Rough figures, taken from calculations and perturbed at random.

For the ScPd2Ga–BAs(110) interface (remark: this method failed its lab check), the φBp at the approximate r2SCAN with HSE06 band edges level of theory is 0.28 eV.
The short answer is that the approximate LDA (VASP, mesh ang: 32) per-defect segregation energy for Co Σ11(113) with C_i at GB site 1 is -0.23 eV.
For boron diffusing interstitially in ordered ferroelectric Hf0.5Zr0.5O2 (charge state -1), the migration energy barrier along the [0 0 1] direction expected from approximate r2SCAN is about 1.64 eV.
Note that the approximate HSE06 binding energy Eb (neutral defects, > 0 is attractive) for the strontium-strontium pair (Sr_Zr–Sr_Zr) in m-zirconia (remark: the host may rearrange around Sr_Zr–Sr_Zr(0); the host may rearrange around Sr_Zr(0)) is 0.9 eV.
System: diffusion of titanium-site manganese via titanium vacancies in hcp titanium; functional: approximate r2SCAN; vacancy–solute binding energy (positive values indicate attraction): about 0.05 eV.
The approximate r2SCAN with hybrid band edges data give the ΔEc (Sc0.8Y0.2O1.5 relative to Si) for Si covered by a-Sc0.8Y0.2O1.5 (remark: a learned potential made the glass; this method failed its lab check) as about 1.9 eV.
The approximate HSE06 value of the trap depth Ec − Et (+2/+1) for the carbon-magnesium pair (C_O–Mg_Si) in quartz (silica) (#154) (remark: C_O–Mg_Si(+2) has rearranged away from the named sites; C_O–Mg_Si(+2) may not be converged; C_O–Mg_Si(+1) may not be converged) is 4.91 eV.
At the approximate HSE06+SOC level, the valence band offset Ev(Zn0.1875Mg0.8125Se) − Ev(MgS0.3125Se0.6875) for Zn0.1875Mg0.8125Se/MgS0.3125Se0.6875, strained to InP (110) is about 0.15 eV.
Applied to the phosphorus impurity occupying germanium site 4 in plane 3, surrounded by 3 Ge and 1 Si, at an amorphous Ti0.50(Si,Ge)0.50 contact on Si0.5Ge0.5 (sample 4), approximate HSE06+SOC gives the electron barrier height shift as -0.4 eV.
Checked the approximate r2SCAN with HSE06 band edges φBn for the ScAg4–InAlAs2(110) interface (remark: this method failed its lab check) and got 0.1 eV.
Using approximate r2SCAN+rVV10, we find that the work of interfacial separation for P-4m2 InGaSb2(112) [zincblende (110)] on Fm-3m HfO2(110) is 1.2 J/m².
[approximate r2SCAN with HSE06 band edges] The φBp for the In–BP(001) interface (remark: this method failed a lab check: a barrier's change between two contacts on one III–V crystal; this method failed a lab check: a barrier's change between two nitrides or other such compounds on Si or Ge) is 1.25 eV.
Based on approximate r2SCAN, the upper limit of the migration energy for three-dimensional diffusion for beryllium diffusing interstitially in rhombohedral yttrium oxyfluoride (charge state +2) is estimated at about 1.84 eV.
System: the niobium-vacancy pair (Nb_Ti–V_Sr) in antiferrodistortive strontium titanate (remark: sensitive to the host's soft mode; the perfect host can distort, which the reference lacks; the host may rearrange around Nb_Ti–v_Sr(+2); a lower state of Nb_Ti–v_Sr(+2) may be missing); functional: approximate r2SCAN; trap level Et − Ev (+2/−1): about -0.41 eV.
